These calculated values have been blurred a little, so none is exact

HfO2 (Pca21), migration of interstitial cobalt, polar orthorhombic, charge +3 by approximate HSE06 (remark: At the highest saddle the closed shell isn't the lowest electronic state; If the spin changes on the way, to 4 unpaired electrons, the barrier in r2SCAN could be as low as 2.86 eV; If the spin changes on the way, to 4 unpaired electrons, the barrier in HSE06 could be as low as 2.84 eV; If the spin changes on the way, to 2 unpaired electrons, the barrier in r2SCAN in the smaller cell could be as low as 3.11 eV) -> migration barrier (along [0 0 1]) 3.68 eV